Estimates for ideal, clean interfaces

Crystal  Theory  Ideal work of separation [J/m^2]
YGe3(010) [Cmcm] deposited on platinum manganese (001) [P4/mmm]  estimated r2SCAN+rVV10  3.9